Machine-learning estimates, not calculations

cubic diamond (C), one Ga atom in place of a host C atom directly beside substitutional As on the C site | ML-predicted HSE06 (remark: shallow levels aren't counted) | transition level above valence band (+1/0): 0.93 eV
InGaZnO4 (space group P2/m), Al on the Ga sublattice and a single Ti atom replacing Zn side by side, an ordered alloy | surrogate HSE06 | binding energy (positive if they attract) (between neutral defects): 0.02 eV